Surrogate-model predictions for known or invented materials.

| crystal | space group | theory | mean sound speed [km/s] |
|---|---|---|---|
| arsenopyrite-type SbRuS | - | ML-DFT-r2SCAN | 3.96 |
| Ca3Mg6Ni2Pd6Rh | Pnma | ML-DFT-r2SCAN | 2.61 |
| La4Hf6Al5AgAu | P4/mmm | ML-DFT-r2SCAN | 2.34 |
| Al2RuB6 | #55 | ML-DFT-r2SCAN | 6.69 |
| Y2ScRh3 | #123 | ML-DFT-r2SCAN | 2.57 |
| SrNi3 | #166 | ML-DFT-r2SCAN | 2.75 |
| YFB4 | #191 | ML-DFT-r2SCAN | 5.83 |
| Na3La8Al3Au3 | #15 | ML-DFT-r2SCAN | 1.70 |
| Sr2BiTe4 | #55 | ML-DFT-r2SCAN | 1.70 |
| C8H12Br2Te | C2/c | ML-r²SCAN+rVV10 | 1.63 |
| Mn4GeS8 | R-3m | ML-DFT-r2SCAN | 3.33 |
| SrMg2La | #63 | ML-DFT-r2SCAN | 2.43 |
| MgGe3 | #139 | ML-DFT-r2SCAN | 2.38 |
| TiMnAuP | #25 | ML-DFT-r2SCAN | 2.73 |
| Ti3C2N | #71 | ML-DFT-r2SCAN | 7.12 |
| Lu2W3O12 | C2/c | ML-DFT-r2SCAN | 2.54 |
| Nb4VMo3 | #174 | ML-DFT-r2SCAN | 2.95 |
| ErPtPd | #186 | ML-DFT-r2SCAN | 2.01 |
| Ca18In21Hg14Au | #6 | ML-DFT-r2SCAN | 1.95 |
| MgCo6Ge6 | #191 | ML-DFT-r2SCAN | 3.99 |
| Nb4CoNi | #58 | ML-DFT-r2SCAN | 3.14 |
| KFe2P4 | #139 | ML-DFT-r2SCAN | 4.25 |
| TaTi3Au6 | #71 | ML-DFT-r2SCAN | 2.16 |
| La2Mn2C3 | #12 | ML-DFT-r2SCAN | 3.21 |